Estimates, from a fitted model

Columns: ML-estimated lattice thermal conductivity [W/(m K)]; ML-estimated bulk modulus [GPa]; ML-estimated room-temperature thermal conductivity [W/(m K)]
Si₁.₉₈CrGe₀.₀₂: 10.8, 172, 10.6
SrCdN₂: 3.26, 75, 3.33
TiCdRu2: 9.3, 191, 39.6
NbGeRu₂: 6.8, 258, 7.4
Os5B2.39Mo0.61: 7.2, 390, 15.4
GeBi₃SbSe₇: 0.61, 44.8, 0.62
cubic La₀.₈₃₆₆Au₀.₀₅₃₄Fe₄Sb₁₂.₀₂ [Im3̄, no. 204]: 1.40, 91, 1.77
Ta₀.₄Nb₀.₄CoSb: 3.20, 141, 3.83